| crystal | theory | remark | W_sep [J m⁻²] |
|---|---|---|---|
| trigonal SiO2(01-11) on tetragonal ScVO4(110), lattice match 2 | ML-r2SCAN+rVV10 | this method failed a lab check | 1.81 |
| Fm-3m Cu(110) on Pnma PbBr2(001) | ML-r2SCAN+rVV10 | this method failed a lab check | 0.80 |
| P6/mmm YGa2(10-11) on Fd-3m Si(110), fit 4 | ML-r2SCAN+rVV10 | this method failed a lab check | 2.18 |
| cubic ZrOS(110) on cubic InP(110) | ML-r2SCAN+rVV10 | this method failed a lab check | 1.00 |
| Pm-3m RbAu(110) on Fm-3m GeTe(110) | ML-r2SCAN+rVV10 | this method failed a lab check | 0.67 |
| cubic MgAl2O4(111) on rhombohedral Bi(01-12) | ML-r2SCAN+rVV10 | this method failed a lab check | 1.31 |
| Pnma SnSe(100) on R-3m MgCN2(01-12) | ML-r2SCAN+rVV10 | this method failed a lab check | 0.35 |
| Fm-3m Ag(111) on I41/amd In2S3(001) | ML-r2SCAN+rVV10 | this method failed a lab check | 0.86 |
| monoclinic TaAs2(20-1) on hexagonal CdSe(11-20) | ML-r2SCAN+rVV10 | this method failed a lab check | 0.66 |
| P6/mmm NbAu2(11-20) on I4/mcm Ba3TiS5(001) | ML-r2SCAN+rVV10 | this method failed a lab check | 1.27 |
| Pm-3m ScPd3(111) on R-3m MgB9N(0001) | ML-r2SCAN+rVV10 | this method failed a lab check | 3.61 |
| perovskite YScO3(100) on cubic CaSe(100), lattice match 2 | ML-r2SCAN+rVV10 | this method failed a lab check | 0.78 |
| B2 HoRh(100) on fcc Ac(111) | ML-r2SCAN+rVV10 | this method failed a lab check | 3.23 |
| cubic InP(100) on rhombohedral HgIn(01-12) | ML-r2SCAN+rVV10 | this method failed a lab check | 1.25 |
| Fm-3m VH2(111) on Pm-3m PrHg(100) | ML-r2SCAN+rVV10 | this method failed a lab check | 2.07 |
| P4/mmm SrNb4O6(001) on Pm-3m NdZn(111) | ML-r2SCAN+rVV10 | this method failed a lab check | 2.03 |
| cubic TaC(100) on half-Heusler NbFeSb(110) | ML-r2SCAN+rVV10 | this method failed a lab check | 2.47 |
| hexagonal Dy(10-11) on fluorite CaF2(110) | ML-r2SCAN+rVV10 | this method failed a lab check | 1.00 |
| cubic BaSe(100) on rhombohedral MnTiO3(0001) | ML-r2SCAN+rVV10 | this method failed a lab check | 0.87 |
| bcc Mo(100) on cubic MgPd(100) | ML-r2SCAN+rVV10 | this method failed a lab check | 4.06 |
| rhombohedral GeTe(11-20) on tetragonal Ba2SnO4(001) | ML-r2SCAN+rVV10 | this method failed a lab check | 0.54 |
| Cmcm ZrSi2(021) on P4/mmm TaRu(101) | ML-r2SCAN+rVV10 | this method failed a lab check | 3.70 |
| cubic ScPd3(111) on orthorhombic SrCaSi(001) | ML-r2SCAN+rVV10 | this method failed a lab check | 2.01 |
| 6H SiC(0001)A on tetragonal ZrO2(101), lattice match 2 | ML-r2SCAN+rVV10 | this method failed a lab check | 2.68 |